{"formula": "Cu(001)/Al-terminated Nb₂AlC(0001) stack", "xc": "ML-r²SCAN+rVV10", "remark": "this method failed a lab check", "work of separation (WoS) [J/m2]": 3.7}
{"formula": "Sb(0001)/SrF₂(110) stack", "xc": "ML-r²SCAN+rVV10", "remark": "this method failed a lab check", "work of separation (WoS) [J/m2]": 0.2}
{"formula": "Pt(111)/Zr-terminated Zr₂SnC(0001) stack", "xc": "ML-r²SCAN+rVV10", "remark": "this method failed a lab check", "work of separation (WoS) [J/m2]": 5.9}
{"formula": "Pt(111)/W₂C(101) stack", "xc": "ML-r²SCAN+rVV10", "remark": "this method failed a lab check", "work of separation (WoS) [J/m2]": 4.4}
{"formula": "TiN(001) on SnO2(110) (rutile structure)", "xc": "ML-r²SCAN+rVV10", "remark": "this method failed a lab check", "work of separation (WoS) [J/m2]": 1.7}
{"formula": "Zn(0001)/CaF₂(110) stack", "xc": "ML-r²SCAN+rVV10", "remark": "this method failed a lab check", "work of separation (WoS) [J/m2]": 0.4}
{"formula": "Mg(0001)/Nb₂O₅(110) stack", "xc": "ML-r²SCAN+rVV10", "remark": "this method failed a lab check", "work of separation (WoS) [J/m2]": 1.4}
{"formula": "Au(001)/Nb₂C(0001) stack", "xc": "ML-r²SCAN+rVV10", "remark": "this method failed a lab check", "work of separation (WoS) [J/m2]": 4.2}
{"formula": "CuAu(101)/rutile-structured SiO₂(110) stack", "xc": "ML-r²SCAN+rVV10", "remark": "this method failed a lab check", "work of separation (WoS) [J/m2]": 0.8}
{"formula": "Bi(0001)/B-terminated TiB₂(0001) stack", "xc": "ML-r²SCAN+rVV10", "remark": "this method failed a lab check", "work of separation (WoS) [J/m2]": 1.5}
{"formula": "Cr(110) on MoN(10−10) (δ-MoN structure)", "xc": "ML-r²SCAN+rVV10", "remark": "this method failed a lab check", "work of separation (WoS) [J/m2]": 3.7}
{"formula": "Ce(111) on V-ended V3Si(111) (A15 structure)", "xc": "ML-r²SCAN+rVV10", "remark": "this method failed a lab check", "work of separation (WoS) [J/m2]": 3.2}
{"formula": "TiN(001)/IrO₂(100) stack", "xc": "ML-r²SCAN+rVV10", "remark": "this method failed a lab check", "work of separation (WoS) [J/m2]": 3.2}
{"formula": "W(110)/Li₂O(111) stack", "xc": "ML-r²SCAN+rVV10", "remark": "this method failed a lab check", "work of separation (WoS) [J/m2]": 0.6}
{"formula": "Cu3Au(111) on InTaO4(−111) (wolframite structure)", "xc": "ML-r²SCAN+rVV10", "remark": "this method failed a lab check", "work of separation (WoS) [J/m2]": 1.1}
{"formula": "Zn(0001)/Nb-terminated Nb₂AlC(0001) stack", "xc": "ML-r²SCAN+rVV10", "remark": "this method failed a lab check", "work of separation (WoS) [J/m2]": 3.5}
{"formula": "Mg(0001) on CaCO3(10−14) (calcite structure)", "xc": "ML-r²SCAN+rVV10", "remark": "this method failed a lab check", "work of separation (WoS) [J/m2]": 0.4}
{"formula": "Ta(110)/MoN(0001) stack", "xc": "ML-r²SCAN+rVV10", "remark": "this method failed a lab check", "work of separation (WoS) [J/m2]": 5.5}
{"formula": "Rh(001)/PtCoO₂(112̄0) stack", "xc": "ML-r²SCAN+rVV10", "remark": "this method failed a lab check", "work of separation (WoS) [J/m2]": 3.0}
{"formula": "Sn(100)/CuAlO₂(011̄2) stack", "xc": "ML-r²SCAN+rVV10", "remark": "this method failed a lab check", "work of separation (WoS) [J/m2]": 0.6}
{"formula": "Au(111)/Ti₅Si₃(101̄0) stack", "xc": "ML-r²SCAN+rVV10", "remark": "this method failed a lab check", "work of separation (WoS) [J/m2]": 3.2}
{"formula": "Sb(0001)/CoSi(110) stack", "xc": "ML-r²SCAN+rVV10", "remark": "this method failed a lab check", "work of separation (WoS) [J/m2]": 0.9}
{"formula": "Al(111)/NiGe(011) stack", "xc": "ML-r²SCAN+rVV10", "remark": "this method failed a lab check", "work of separation (WoS) [J/m2]": 2.0}
{"formula": "Ni(111) on WSi2(101) (molybdenum disilicide structure)", "xc": "ML-r²SCAN+rVV10", "remark": "this method failed a lab check", "work of separation (WoS) [J/m2]": 4.3}
{"formula": "CoAl(110)/BaWO₄(001) stack", "xc": "ML-r²SCAN+rVV10", "remark": "this method failed a lab check", "work of separation (WoS) [J/m2]": 0.7}
{"formula": "Sb(0001)/KBr(001) stack", "xc": "ML-r²SCAN+rVV10", "remark": "this method failed a lab check", "work of separation (WoS) [J/m2]": 0.2}
{"formula": "Zn(0001)/NaTaO₃(001) stack", "xc": "ML-r²SCAN+rVV10", "remark": "this method failed a lab check", "work of separation (WoS) [J/m2]": 0.5}
{"formula": "RuAl(110)/YF₃(010) stack", "xc": "ML-r²SCAN+rVV10", "remark": "this method failed a lab check", "work of separation (WoS) [J/m2]": 0.4}
{"formula": "Cu3Au(111) on Li3PO4(010) (lithiophosphate structure)", "xc": "ML-r²SCAN+rVV10", "remark": "this method failed a lab check", "work of separation (WoS) [J/m2]": 0.6}
{"formula": "Al(111)/LiYF₄(101) stack", "xc": "ML-r²SCAN+rVV10", "remark": "this method failed a lab check", "work of separation (WoS) [J/m2]": 0.4}
{"formula": "Pt(001)/V-terminated VB₂(0001) stack", "xc": "ML-r²SCAN+rVV10", "remark": "this method failed a lab check", "work of separation (WoS) [J/m2]": 6.1}
{"formula": "Al(001) on MgF2(100) (rutile structure)", "xc": "ML-r²SCAN+rVV10", "remark": "this method failed a lab check", "work of separation (WoS) [J/m2]": 0.2}